Estimates, from a fitted model

# ML-estimated thermal conductivity λ [W/(m K)]; ML-estimated compression modulus [GPa]; ML-estimated highest optical mode frequency [cm-1]; ML-estimated enthalpy of formation [eV/atom]
GePdSe 3.5 116 254 -0.49
KEu(SO4)2 3.2 50 1184 -2.3
ZrFe5P3 (P21/m) 4.1 184 455 -0.72
ZrRb₂TeO₆ (R3) 4.4 131 779 -2.3
Sr₀.₉₅Ba₀.₀₅Se 5.1 46.3 154 -2.3
Cu₀.₁₇Zn₁.₈₃P₂O₇ 3.5 85 1226 -2.3
Nd₁.₃₄Ca₃.₆₆Ge₄ 4.3 57 249 -0.78
Zn8Sn3Ge 27 60 187 -0.02
Sc0.93Yb0.07BO3 14 168 1325 -3.4
TaNiSn 11 154 243 -0.22
ordered Na₀.₅Cs₀.₅I 0.63 12.6 122 -1.6
Ga₁.₉₄Au₀.₀₆O₃ 10 190 784 -2.2
HfLi₂SO₆ 2.8 92 1142 -2.6
Ce₀.₀₆Ga₀.₉₄N 25 189 715 -0.75
KAs₂TeO₈ 2.8 32.1 946 -1.5
Tl₂BaSb₂Se₅ 0.47 27.4 193 -0.69
LiLaTi1.22Ge0.78O6 1.9 125 868 -3.0
Al0.86B0.14N 10 213 970 -1.5
FeHfSb 10 126 247 -0.50
NaSb₅Te₆Se₂ 0.59 35.9 184 -0.27
ScOs₁.₃Si₂.₇ 6.5 189 460 -0.71
BaCeSeO 1.4 58 353 -2.8
Cu₃NbS₃.₈₇Se₀.₁₃ (P4̄3m) 3.7 44.1 429 -0.71
ordered Sn₀.₅Ge₀.₅O₂ 37 223 852 -2.0
La3RhO6 2.2 129 634 -3.1
Nb₃Se₅ 2.2 77 314 -1.0
Sn₃Co₂Se₃ 4.3 90 280 -0.37
Cd₂Si 7.4 63 208 0.02
AlAs₂ 6.0 63 365 -0.37
CaScO3 5.5 140 669 -3.3
NiAl₄Ho 33 98 361 -0.56